Machine-learning estimates, not calculations

ML-r2SCAN predicts that lutetium migration by the vacancy mechanism in SiC in P63mc (4H, on C's site, paired with a vacancy of C, charge +3) has an activation energy for migration of 5.26 eV.